MnSn₁₅Ge₃₂Si₁₆ in P4̄, No. 81 | ML-r2SCAN | shear elastic modulus 44.9 GPa
TiRh₃Pt₂ in P6/mmm, No. 191 | ML-r2SCAN | shear elastic modulus 119 GPa
Ca2ZrSnO6 in R3 | ML-r2SCAN | shear elastic modulus 76 GPa
Li₃UCdO₆ in P1̄, No. 2 | ML-r2SCAN | shear elastic modulus 34.2 GPa
Y₆Sc₄In₂Se₃N₂ in P3̄m1, No. 164 | ML-r2SCAN | shear elastic modulus 56 GPa
ZrLa4Ba in P4/mmm | ML-r2SCAN | shear elastic modulus 14.1 GPa
NiCr2O7 in Cmcm | ML-r2SCAN+U+rVV10 | shear elastic modulus 25.3 GPa
C₆H₂Cl₃OIn in C2/c, No. 15 | ML-r2SCAN+rVV10 | shear elastic modulus 5.8 GPa